Rough figures, taken from calculations and perturbed at random

Calculations on a complex of C occupying one O site and substitutional S on the O site at nearest-neighbour separation in monoclinic HfO2 with approximate HSE06 (remark: a level of C_O–S_O may be missing) yield a +2/+1 charge-state transition energy above the VBM of 2.74 eV.
With approximate HSE06, we obtain for the F_O-F_O pair in HfSiO4 (I41/amd) (remark: F_O–F_O(0) has rearranged away from the named sites; the host may rearrange around F_O–F_O(0); the host may rearrange around F_O–F_O(-2)) a ε(0/-2) above the valence band maximum of 6.19 eV.
Calculations on the In_Si-Se_Si complex in silicon with approximate HSE06 (remark: at or just beyond a band edge in HSE06) yield a 0/-1 level, VBM-referenced of 1.23 eV.
With approximate HSE06, we obtain for the P_Si-S_O pair in quartz (SiO2) (P3221) a thermodynamic +1/-1 level above the valence band of 5.86 eV.
With approximate HSE06, we obtain for interstitial H and a vacancy on the C sublattice side by side in 3C-SiC (F-43m) a +1/0 thermodynamic level (from VBM) of 1.75 eV.
With approximate HSE06, we obtain for a nearest-neighbor pair of zinc in place of one aluminum atom and silicon replacing an aluminum atom in alpha-Al2O3 (R-3c) a (+1/0) level measured from the valence band maximum of 1.05 eV.
Calculations on La on the Hf sublattice as a nearest neighbour of substitutional Al on the Hf site in Hf0.5Zr0.5O2 in hafnia's polar orthorhombic form, with Hf and Zr in alternate (001) planes with approximate HSE06 (remark: the host may rearrange around Al_Hf–La_Hf(+2); the host may rearrange around Al_Hf–La_Hf(+1)) yield a transition level above valence band (+2/+1) of 0.3 eV.
With approximate HSE06, we obtain for a complex of carbon substituting for oxygen and germanium replacing a gallium atom in β-Ga2O3 a E(+1/0) − E_VBM of 3.35 eV.
Calculations on the first-neighbour pair formed by an empty In lattice site and O on the P sublattice in zinc-blende InP (F-43m) with approximate HSE06 (remark: O_P–v_In(+4) can rearrange into a lower defect; the host may rearrange around O_P–v_In(+4); O_P–v_In(+2) can rearrange into a lower defect; O_P–v_In can rearrange into a lower defect; the host may rearrange around O_P–v_In(+2); at or just beyond a band edge in HSE06) yield a +4/+2 level, VBM-referenced of -0.28 eV.
Calculations on a nearest-neighbor pair of an oxygen vacancy and a niobium atom occupying a zirconium site in monoclinic ZrO2 with approximate HSE06 yield a -1/-2 level, VBM-referenced of 4.8 eV.
With approximate HSE06, we obtain for Zn on Ga's site in wurtzite GaN a ε(0/-1) above the valence band maximum of -0.19 eV.
With approximate HSE06, we obtain for Se in place of one S atom beside C on the S site in 2H-MoS2 (P63/mmc) (remark: C_S–Se_S(-1) has its parts in two layers) a 0/-1 thermodynamic level (from VBM) of 0.82 eV.
With approximate HSE06, we obtain for C on the O site in hexagonal La2O3 a 0/-1 thermodynamic level (from VBM) of 2.85 eV.
With approximate HSE06, we obtain for a nearest-neighbor pair of N at an O site and substitutional F on the O sublattice in c-In2O3 a thermodynamic charge transition level (+1/0) from the valence band of 1.22 eV.
With approximate HSE06, we obtain for Si on Al's site next to a vacancy of N in wurtzite AlN a +1/0 charge-state transition energy above the VBM of 3.68 eV.
Calculations on a single C atom replacing N and a single Mg atom replacing Si side by side in β-Si3N4 with approximate HSE06 (remark: C_N–Mg_Si(+3) can rearrange into a lower defect; C_N–Mg_Si can rearrange into a lower defect) yield a ε(+3/+2) − E_V of -0.08 eV.